| compound | space group | theory | interband ε2 (0.75 eV) |
|---|---|---|---|
| LuY4GeS4 | I4/m | ML-r2SCAN | 7 |
| TiAlCu4Pd3 | P3m1, #156 | ML-r2SCAN | 44 |
| InIr8Al2 | C2/m | ML-r2SCAN | 64 |
| La2FeCoGe4 | Amm2, #38 | ML-r2SCAN | 37 |
| Y4InSnC2 | P-6m2 | ML-r2SCAN | 14 |
| Ge3WRh4 | R-3m | ML-r2SCAN | 31 |
| Pd6Ag3Sn | C2/m, #12 | ML-r2SCAN | 44 |
| PtRuSb4 | C2/m | ML-r²SCAN+rVV10 | 11 |
| Mg5CuIn2 | I4/mmm | ML-r2SCAN | 70 |
| Ti6MoLi | I4/mmm, #139 | ML-r2SCAN | 56 |
| Ba6BN2 | C2/m | ML-r²SCAN+rVV10 | 14 |
| SrCuPtGa5 | Imm2, #44 | ML-r2SCAN | 45 |
| Ba2Pd6Sb3 | P-62m, #189 | ML-r2SCAN | 28 |
| SrLaSc4 | F-43m | ML-r2SCAN | 51 |
| ThPt2 | P6/mmm, #191 | ML-r2SCAN | 20 |
| NdNiPd4 | Cmcm, #63 | ML-r2SCAN | 47 |